FeNaSiBO6 (#4), O vacancy / ML-HSE06 (remark: further charges may be stable) / E(+1/0) - E_VBM: 1.41 eV
hexagonal SrAg5(0001) grown on rhombohedral GeSb2Te4(0001) / ML-r2SCAN+rVV10 (remark: this method failed a lab check) / ideal work of separation: 0.88 J/m2
La19Ge2TeAs21S7 (#14) / ML-r²SCAN (remark: without LO-TO splitting) / ω_max(Γ): 289 cm^-1
β-AlIn0.25Ga0.75O3/β-Al1.5In0.25Ga0.25O3 on β-Ga2O3(−201) / an ML model of a dielectric-dependent hybrid + SOC (remark: this method failed a lab check) / VBM of β-AlIn0.25Ga0.75O3 relative to β-Al1.5In0.25Ga0.25O3: 0.14 eV
AlMg2SiB4 (#187) / ML-r²SCAN / elastic shear modulus: 92 GPa
MgAu on AlGaN2(0001) / ML-r2SCAN with HSE06 band edges (remark: this method failed a lab check) / Schottky barrier to the conduction band: 1.95 eV
ThAgF6 (#2) / ML-r2SCAN and HSE06 / static k value: 9.1
amorphous Te21La15.8O58.1N5.1 / ML-r²SCAN (remark: a learned potential made the glass) / estimated E_g (with band tails): 2.64 eV
Ca4HfTi3O12 (R3m) / ML-r²SCAN (remark: without LO-TO splitting) / ω_max(Γ): 844 cm^-1
amorphous NiAlZr (atomic ratio Ni:Al:Zr = 47:28:25) / ML-r²SCAN (remark: a learned potential made the glass) / ΔE_form: -0.46 eV/atom
amorphous La15.1Hf12.7Sr12O60.2 / ML-r2SCAN+rVV10 (remark: a learned potential made the glass) / density (d): 6.59 g/cm³
Fe(110)/monolayer MoSSe (Se side down) junction / ML-r2SCAN+rVV10 with HSE06 band edges (remark: this method failed a lab check) / Schottky barrier to the conduction band: 0.91 eV